Estimates, from a fitted model

For each compound: ML-estimated lattice constant a [angstroms]; ML-estimated formation energy [eV/at.]; ML-estimated mean atomic volume [Å³]
Fe2.9Ni4.1 (#225) 4.96 -0.07 11.54
RuBi (#225) 5.13 0.20 20.4
LaRhSe3 (#107) 6.8 -1.3 22.1
Cd3NI3 (#164) 6.7 -0.44 30.1
SmGeTe3 (#148) 8.2 -0.9 32.0
Au7Na3Si2Sr (#166) 8.7 -0.42 20.2
K2.8Cs0.2SiF7 (#127) 8.1 -3.3 15.38
AgSi2P3 (I-4m2) 4.60 -0.21 18.85
RbSr2Cr2F11 (I4/mmm) 7.0 -3.5 15.33
Dy26In9Rh8 (#127) 10.3 -0.67 25.5
K4Rb2Cu2O5 (#136) 7.2 -1.3 20.2
CsYS2 (#166) 4.07 -2.2 28.7
Sr3InSe2O9 (#194) 7.0 -2.2 15.06
Y5Mg4.98Pr0.02Al12Fe4Si6 (#123) 9.6 -0.46 17.35
ruthenium(III) oxide (#167) 5.12 -1.0 10.31
Pr7Ni6.7Ge1.3In6 (#175) 8.8 -0.54 21.4
GaPPd5 (#123) 3.86 -0.56 14.52
YAl8SbAu4 (P4/mmm) 5.29 -0.45 18.48
NaCl0.96Br0.04 (#225) 5.93 -2.1 22.7
AgSrSnSe4 (Fd-3m) 10.1 -0.9 27.6
SbGeSe (P4/nmm) 5.99 -0.22 27.7
FeHo2Ge3 (#190) 8.6 -0.70 19.01
Y3NiAl3Si2 (#189) 6.9 -0.79 18.82
Fe27Ga16Pd57 (#221) 3.86 -0.36 14.14